Surrogate-model predictions for real and hypothetical materials (not calculations)

Formula	Space group	Functional	Cohesive energy of the solid [eV per atom]
DyInSi4Rh2O8	P3m1	ML-r2SCAN	6.1